Estimates for ideal, clean interfaces

Calculations on rhombohedral MgCN2(01-12) on top of hexagonal ZnO(10-10) with surrogate r2SCAN+rVV10 yield a work of separation of 1.5 J/m².

With surrogate r2SCAN+rVV10, we obtain for tetragonal W5Si3(101) on top of trigonal CaSb2O6(10-11) (remark: this method failed a lab check: work of separation) a work of separation of 2.7 J/m².

With surrogate r2SCAN+rVV10, we obtain for orthorhombic VB(010) on top of orthorhombic YAlO3(100) (remark: this method failed a lab check: work of separation) a work of separation of 2.5 J/m².

With surrogate r2SCAN+rVV10, we obtain for hexagonal V2AlC(0001) on top of tetragonal MnGa(001) a work of separation of 4.7 J/m².

Calculations on B2 ErMg(100) on top of hexagonal Nb5N6(0001) with surrogate r2SCAN+rVV10 yield a work of separation of 3.3 J/m².

Calculations on Sc(0001) on Ti-ended PbTiO3(100) (tetragonal perovskite structure) with surrogate r2SCAN+rVV10 (remark: this method failed a lab check: a work of adhesion's change between two substrates) yield a work of separation of 3 J/m².

Calculations on cubic LaCd(110) on top of orthorhombic YGe(010) with surrogate r2SCAN+rVV10 yield a work of separation of 1.8 J/m².

Calculations on hexagonal MoTe2(0001) on top of orthorhombic FeSe2(010) with surrogate r2SCAN+rVV10 yield a work of separation of 0.3 J/m².

Calculations on Cmcm HfSi2(021) on R-3m CuGaO2(01-12) with surrogate r2SCAN+rVV10 (remark: this method failed a lab check: work of separation) yield a work of separation of 1.1 J/m².

Calculations on anti-ThCr2Si2-type La2BiO2(101) on top of monoclinic CuAl(10-1) with surrogate r2SCAN+rVV10 yield a work of separation of 1.4 J/m².

Calculations on cubic KBr(110) on top of tetragonal InGaSb2(001) [zincblende (100)] with surrogate r2SCAN+rVV10 yield a work of separation of 0.4 J/m².

Calculations on zinc-blende AlSb(111)A on top of rhombohedral Fe2O3(0001) with surrogate r2SCAN+rVV10 yield a work of separation of 2.2 J/m².

Calculations on cubic MgPd(100) on top of C40 NbGe2(0001) with surrogate r2SCAN+rVV10 yield a work of separation of 3 J/m².

With surrogate r2SCAN+rVV10, we obtain for rock-salt NdTe(100) on top of hexagonal Ti2GaC(10-10) a work of separation of 1.3 J/m².

With surrogate r2SCAN+rVV10, we obtain for hexagonal Nb5N6(10-10) on top of tetragonal Sr4P2O(001) (remark: this method failed a lab check: work of separation) a work of separation of 2 J/m².

Calculations on bcc Ta(100) on top of monoclinic Sr2Ru3O10(100) with surrogate r2SCAN+rVV10 yield a work of separation of 4 J/m².

Calculations on Pm-3m HoRh(100) on C2/m In2Si2O7(110) with surrogate r2SCAN+rVV10 (remark: this method failed a lab check: work of separation) yield a work of separation of 3.1 J/m².

With surrogate r2SCAN+rVV10, we obtain for orthorhombic Ir2Si(001) on top of fcc Cu(110) a work of separation of 3.5 J/m².

With surrogate r2SCAN+rVV10, we obtain for Fm-3m Pt(110) on Fm-3m Cu(110) a work of separation of 4 J/m².

With surrogate r2SCAN+rVV10, we obtain for hexagonal Zr3Al3C5(0001) on top of tetragonal Pd4S(100) a work of separation of 4 J/m².

Calculations on orthorhombic BaCl2(100) on top of SiO2(001) (I-42d) with surrogate r2SCAN+rVV10 yield a work of separation of 1.5 J/m².

Calculations on hexagonal Zr(0001) on top of hexagonal SrAg5(11-21) with surrogate r2SCAN+rVV10 yield a work of separation of 2.5 J/m².

With surrogate r2SCAN+rVV10, we obtain for fcc Au(100) on top of cubic TbHg(100) a work of separation of 3.3 J/m².

Calculations on a Cu3Au(111)/TaN-terminated ε-Fe2N-type Ta2N(10−11) stack with surrogate r2SCAN+rVV10 (remark: this method has passed no lab check, and failed one on pairs that react) yield a work of separation of 2.5 J/m².

Calculations on cubic VH2(110) on top of fcc Pb(100) with surrogate r2SCAN+rVV10 yield a work of separation of 1.2 J/m².

With surrogate r2SCAN+rVV10, we obtain for orthorhombic Mo2C(010) on top of trigonal CaSb2O6(10-11) (remark: this method failed a lab check: work of separation) a work of separation of 3.1 J/m².

Calculations on Pm-3m LuPd(100) on Pa-3 CoS2(100) with surrogate r2SCAN+rVV10 yield a work of separation of 4.6 J/m².

With surrogate r2SCAN+rVV10, we obtain for MAX-phase Zr2InN(0001) on top of tetragonal CuGaSe2(101) (remark: this method failed a lab check: work of separation) a work of separation of 2.8 J/m².

Calculations on cubic YZn(100) on top of cubic FeNi3(110) with surrogate r2SCAN+rVV10 yield a work of separation of 3.9 J/m².

With surrogate r2SCAN+rVV10, we obtain for CrB-type TaB(111) on top of hexagonal TaS2(0001) a work of separation of 1.8 J/m².

With surrogate r2SCAN+rVV10, we obtain for cubic HfB12(111) on top of α-Ga(001) a work of separation of 2.4 J/m².

With surrogate r2SCAN+rVV10, we obtain for rhombohedral RbSmO2(0001) on top of monoclinic NdCuS2(001) a work of separation of 0.6 J/m².